Within ML-r²SCAN, a neutral indium vacancy (VIn) in Co2MgIn [F-43m] (in the indium-rich limit) is found to have a formation energy of 1.11 eV.